Learned estimates of DFT results for real and hypothetical materials (not first-principles results)

| formula | space group | functional | predicted band gap [eV] |
|---|---|---|---|
| O7 S1 Te1 Th1 | #14 | ML-HSE | 5.76 |